# Learned estimates of DFT results for materials that may not exist (not calculations)

LiPt₃ (Pmmn, orthorhombic), Li_Pt–Pt_Li double antisite, charge: 0 by ML-r2SCAN → energy to exchange two nearby atoms 0.72 eV
ordered SnSeS₃ (Pc, monoclinic), Se_S–S_Se double antisite, charge: 0 by ML-r2SCAN → energy to exchange two nearby atoms 0.02 eV
Zn₃Si (Pmmn, orthorhombic), Zn_Si–Si_Zn double antisite, charge: 0 by ML-r2SCAN → energy to exchange two nearby atoms 0.07 eV
strontium orthogermanate (I4/mmm, tetragonal), Sr_Ge–Ge_Sr double antisite, charge: 0 by ML-r2SCAN → energy to exchange two nearby atoms 6.93 eV
potassium beryllium fluoroborate (R-3c, rhombohedral), B_Be–Be_B double antisite, charge: 0 by ML-r2SCAN → energy to exchange two nearby atoms 1.57 eV
RuAsO₄ (P2₁/m, monoclinic), As_Ru–Ru_As double antisite, charge: 0 by ML-r2SCAN+rVV10 → energy to exchange two nearby atoms 2.52 eV
GaB₇N₈ (Cm, monoclinic), B_Ga–Ga_B double antisite, charge: 0 by ML-r2SCAN → energy to exchange two nearby atoms -0.02 eV
Y3RhCu2 (P-3m1), Cu and Rh on each other's sites, charge: 0 by ML-r2SCAN → energy to exchange two nearby atoms 0.05 eV